However they are worded, all statements below give machine-learned estimates of the named method's results, not calculations or measurements. Some random noise has been added.

The value we adopt for the estimated HSE06 pair binding energy (energy of the isolated neutral defects minus that of the neutral pair) of the nearest-neighbour pair of the Cu interstitial and the B_i defect in rhombohedral LaAlO3 is 1.1 eV.
Estimated HSE06 defect binding energy (pair and separate parts all uncharged, positive means bound) for a complex of an interstitial Al atom and the Se_Te substitutional defect at nearest-neighbour separation in ZnTe: 0.7 eV.
Result for Pd occupying one Zr site paired with Hf at a site normally held by Zr at nearest-neighbour distance in ZrO2 (P21/c), estimated HSE06 level, pair stabilization energy (energy saved by combining two neutral defects into a neutral complex): about 0.4 eV.
Q: What is the estimated HSE06 pairing energy (isolated neutral defects minus neutral pair, positive if bound) for the nearest-neighbour pair of a single Hf adatom and an added Ti atom on top of the layer in monolayer MoTe2? A: about 0.51 eV.
For the neutral-pair binding energy for Fe substituting for Zn as a nearest neighbour of the Na interstitial in ZnSe, the estimated HSE06 value is 0.7 eV.
Note on one Ag atom adsorbed on the sheet paired with substitutional As on the Mo site at nearest-neighbour distance in monolayer MoS2: neutral complex binding energy with estimated HSE06 is 2.1 eV.
Entry for an extra Al atom between lattice sites next to the Cl-on-O substitution in monoclinic ZrO2: estimated HSE06 pair stabilization energy (energy saved by combining two neutral defects into a neutral complex) = -1.03 eV.
For the neutral binding energy (referenced to the two isolated neutral defects, positive if pairing is favoured) for As substituting for Hf and Ba on the Hf sublattice in adjacent positions in the HfO2 (Pca21) lattice, the estimated HSE06 value is 5.21 eV.
